(101)-oriented Ti2PdN surface in I4/mcm, tetragonal by ML-RPBE => adsorption energy of atomic nitrogen at the GGA-RPBE level -1.83 eV
La8Zn8InGa3 in P-3m1, trigonal by ML-r2SCAN meta-GGA => incompressibility 55 GPa
Ir4Si5 in P21/m, monoclinic by ML-r2SCAN meta-GGA => ρ(300 K) 29.4 micro-ohm cm
YCoW2O8 in P-1, triclinic, neutral V_O, under oxygen-rich conditions by ML-r²SCAN+U => ΔE_f 5.04 eV
BaCaSc4O8 in C2, monoclinic, H_i, optimal growth conditions for forming the defect by ML-r²SCAN with HSE06 band edges (remark: further charges may be stable) => formation energy ΔE_f with the Fermi level at the center of the bandgap 0.70 eV
(0001)-oriented HfAl8C7 surface in R-3m, rhombohedral by ML-RPBE => adsorption energy of atomic carbon at the GGA-RPBE level 4.00 eV
CaF2 in Pnma, La on Ca's site, in the growth that favours it most by ML-r²SCAN with HSE06 band edges (remark: further charges may be stable) => formation energy ΔE_f with the Fermi level at the center of the bandgap -2.00 eV
amorphous Fe75B13Co12 by ML-r2SCAN meta-GGA (remark: a learned potential made the glass) => ΔE_f 0.06 eV atom⁻¹
Na6OBr3 in R-3c by ML-r²SCAN+rVV10 => formation energy per atom -1.40 eV atom⁻¹
Li4VO4F in Cc by ML-HSE06 hybrid DFT => electronic contribution to the dielectric constant 2.61
TaC(100)/single-layer HfSe2 junction by ML-r²SCAN+rVV10 with HSE06 band edges (remark: this method failed a lab check) => E_c − E_F at the interface 0.19 eV
Ag2CuAlF7 in Pnma by ML-r²SCAN+U => predicted band gap E_g 1.87 eV
BL SrTiBr6 by ML-r²SCAN+rVV10 (remark: this method failed a lab check) => W_sep 0.226 J m-2
NaLuW2O8 in C2/c, monoclinic by ML-r2SCAN meta-GGA => static relative permittivity 13.4
Sr2NiCu7 in P-4m2 by ML-r2SCAN meta-GGA => formation energy per atom 0.02 eV atom⁻¹
P-62m CaAgP(0001) on R3m MoS2(0001) by ML-r²SCAN+rVV10 with HSE06 band edges => barrier height for holes going from CaAgP to MoS2 1.38 eV